Calculated results with some random noise added

When a complex of a vacancy left by a missing O atom and substitutional Si on the Hf site at nearest-neighbour separation in HfO2 (Pca21) is calculated with approximate HSE06, the stabilization energy of the pair in Si_Hf(-2) + v_O(0) → Si_Hf–v_O(-2) is 1.1 eV. When S_O bound to a nearest-neighbour O vacancy in the 0 charge state in Al2O3 (θ-phase) is calculated with approximate HSE06 (remark: At the highest saddle the closed shell isn't the lowest electronic state), the diffusion barrier (along [0 1 0]) is 4.31 eV. We ran approximate HSE06 on F substituting for C paired with N in place of one C atom in 4H-SiC (P63mc) (remark: F_C–N_C(+4) may not be converged) and found that its E(+4/+2) − E_VBM is 1.03 eV. When Mg at a site normally held by Hf adjacent to Ti occupying one Hf site in HfZrO4 (Pc) (an ordered alloy) is calculated with approximate HSE06, the transition level below conduction band (-3/-4) is 0.47 eV. We ran approximate HSE06 on the F_O-F_i pair in alpha-quartz SiO2 (P3221) (remark: F_i can rearrange into a lower defect) and found that its stabilization energy of the pair in F_O(-1) + F_i(-1) → F_O–F_i(-2) is -0.61 eV. We ran approximate HSE06 on fluorine replacing an oxygen atom next to a V_Ti vacancy in anatase TiO2 (I41/amd) (remark: the host may rearrange around F_O–v_Ti(0); the host may rearrange around v_Ti(0)) and found that its neutral complex dissociation energy is 2.33 eV. We ran approximate HSE06 on the Nb_Zr substitutional defect adjacent to the H_i defect in monoclinic ZrO2 and found that its fixed-charge binding energy for Nb_Zr(-1) + H_i(-1) → Nb_Zr–H_i(-2) is -0.22 eV. When the C_S-V_S complex in bulk 2H-MoS2 is calculated with approximate HSE06, the 0/-1 ionization level above the VBM is 0.83 eV. We ran approximate HSE06 on C on N's site in cubic BN and found that its +1/0 ionization level above the VBM is 0.41 eV. We ran approximate HSE06 on diffusing Fe interstitials in the 0 charge state in ZnTe (zinc-blende, unpaired electrons: 2) (remark: The search reached its limit of time before it had tried every likely hop, so a lower path is likelier than usual; By HSE06's final energies the form with 4 unpaired electrons is 0.06 eV lower, but its own barrier failed a test) and found that its diffusion barrier (in all three dimensions) is 0.94 eV. When a nitrogen atom occupying an oxygen site next to a phosphorus atom occupying a silicon site in ZrSiO4 (I41/amd) is calculated with approximate HSE06 (remark: N_O–P_Si(+6) may not be converged; N_O–P_Si(+5) may not be converged; the host may rearrange around N_O–P_Si(+5)), the energy of the +6/+5 transition below the conduction band bottom is 6.33 eV. When gallium replacing a silicon atom beside gallium in place of one silicon atom in silicon is calculated with approximate HSE06, the binding energy, neutral complex from neutral partners is 0.41 eV. We ran approximate HSE06 on fluorine replacing an oxygen atom paired with a silicon vacancy in orthorhombic Si2N2O (remark: the host may rearrange around v_Si(-2); v_Si can rearrange into a lower defect) and found that its stabilization energy of the pair in F_O(+1) + v_Si(-2) → F_O–v_Si(-1) is 3.49 eV. We ran approximate HSE06 on Na on Ca's site next to a vacancy of Ca in CaF2 (Fm-3m) (remark: the host may rearrange around Na_Ca–v_Ca(0); the host may rearrange around Na_Ca–v_Ca(-1)) and found that its ε(0/-1) referenced to the valence band edge is 0.58 eV. We ran approximate HSE06 on Si on In's site next to a vacancy of In in bixbyite In2O3 (Ia-3) (remark: the host may rearrange around Si_In–v_In(+2); the host may rearrange around Si_In–v_In(+1)) and found that its ε(+2/+1) above the valence band maximum is 0.61 eV. We ran approximate HSE06 on a vacant Ga site adjacent to B substituting for Ga in wurtzite GaN (remark: B_Ga–v_Ga can rearrange into a lower defect) and found that its position of the -1/-2 level above the VBM is 1.8 eV.